Formula  Symmetry  Method  Mean electron mass [electron masses]
AgRhAs2O7  C2  ML-r2SCAN+U  0.73